Estimates for ideal, clean interfaces

Calculations on hexagonal MgMoN₂(0001) covered by tetragonal ZrH₂(101) with ML-r²SCAN+rVV10 (remark: this method failed a lab check: work of separation) yield a work of separation of 1.65 J/m².

With ML-r²SCAN+rVV10, we obtain for cubic VN(100) covered by cubic ThRh₃(110) a work of separation of 3.02 J/m².

Calculations on hexagonal Be(0001) covered by tetragonal Pt₂Si(100) with ML-r²SCAN+rVV10 yield a work of separation of 3.27 J/m².

With ML-r²SCAN+rVV10, we obtain for cubic Cu₃Au(100) covered by cubic SmRh(100) a work of separation of 3.63 J/m².